# Approximate values from a learned model for possibly hypothetical materials (not simulated directly)

Task: estimate the ML-r2SCAN+rVV10 result for amorphous Si39B22Y23Zr16 oxide (remark: a learned potential made the glass).
Answer: formation energy E_f -3.20 eV/atom

Q: What does ML-DFT (r2SCAN) give for a-Al₈₀Zr₁₃La₇ (at.%) (remark: a learned potential made the glass)?
A: The formation energy E_f is -0.17 eV/atom.

Q: What does ML-r2SCAN+rVV10 give for melt-quenched amorphous Ga₄₃Si₂₂Te₃₅ (at.%) (remark: a learned potential made the glass)?
A: The formation energy E_f is -0.08 eV/atom.

Q: What does ML-r2SCAN+rVV10 give for melt-quenched amorphous Ga₁₇Se₂₃S₆₀ (at.%) (remark: a learned potential made the glass)?
A: The formation energy E_f is -0.18 eV/atom.